At the ML-HSE06 level, Ca2AcSbO6 (Pc, #7) shows a predicted band-gap energy of 5.55 eV.
According to ML-GW (G0W0 from r2SCAN), Li2BeSiO4 (Pmn21) has a predicted band-gap energy of 9.90 eV.
At the ML-HSE06 level, ZrPt4P4 (P1, #1) shows a predicted band-gap energy of 0.00 eV.
According to ML-HSE06, BaZr2Bi2 (I4/mmm, #139) has a predicted band-gap energy of 0.00 eV.
At the ML-HSE06 level, RbMnCl2F (P4/mmm, #123) shows a predicted band-gap energy of 5.44 eV.
According to ML-HSE06, Rb6Ba10Na5Sr6 (I4/mcm, #140) has a predicted band-gap energy of 0.00 eV.
According to ML-HSE06, Ca4Si2O7(NH2)(OH) (Cm) has a predicted band-gap energy of 5.94 eV.
According to ML-HSE06, La7Cu16TaO32 (P2) has a predicted band-gap energy of 0.93 eV.
According to ML-HSE06, Cs2ScSnP3O12 (P-3, #147) has a predicted band-gap energy of 6.16 eV.
According to ML-HSE06, Nd3V2FeRuO12 (Cmc2_1, #36) (remark: 4f levels left out) has a predicted band-gap energy of 1.75 eV.
At the ML-HSE06 level, Ba2LuYAl2Ti2O12 (P1, #1) shows a predicted band-gap energy of 4.31 eV.
At the ML-evGW0 level, H4N2SO2 (Fdd2, #43) shows a predicted band-gap energy of 9.47 eV.